Estimates for ideal, clean interfaces

## hexagonal LaCu2(10-11) on a tetragonal AgGaSe2(110) substrate
estimated r2SCAN+rVV10 results
remark: this method failed a lab check: work of separation
separation work: 1.82 J m-2

## B2 TbMg(100) on a cubic ZnFe2O4(100) substrate
estimated r2SCAN+rVV10 results
remark: this method failed a lab check: work of separation
separation work: 4.45 J m-2

## rhombohedral YOF(0001) on a cubic BaF2(111) substrate
estimated r2SCAN+rVV10 results
separation work: 0.52 J m-2

## Sb(0001)–scheelite-type CaWO4(001) interface
estimated r2SCAN+rVV10 results
remark: this method failed a lab check: a work of adhesion's change between two substrates
ideal work of separation (W_sep): 0.27 J m-2

## C2/m BaBiO3(111) on F-43m InP(110)
estimated r2SCAN+rVV10 results
separation work: 1.86 J m-2

## tetragonal TiH2(101) on a hexagonal ZrB2(10-11) substrate
estimated r2SCAN+rVV10 results
separation work: 2.66 J m-2

## K(110)–TaN(10−10) (tungsten carbide type) interface
estimated r2SCAN+rVV10 results
remark: this method has passed no lab check, and failed one on pairs that react
ideal work of separation (W_sep): 1.19 J m-2

## orthorhombic Cr3C2(001) on a tetragonal CdGeAs2(101) substrate
estimated r2SCAN+rVV10 results
remark: this method failed a lab check: work of separation
separation work: 2.33 J m-2

## bcc Cs(111) on a hexagonal WN(0001) substrate
estimated r2SCAN+rVV10 results
separation work: 1.93 J m-2

## orthorhombic ZrSi(001) on a cubic ScAl3(111) substrate
estimated r2SCAN+rVV10 results
separation work: 2.55 J m-2

## fcc Al(100) on a cubic Mo3Ga(110) substrate
estimated r2SCAN+rVV10 results
separation work: 4.53 J m-2

## monoclinic Ga4GeO8(001) on a chalcopyrite AgAlTe2(110) substrate
estimated r2SCAN+rVV10 results
separation work: 0.92 J m-2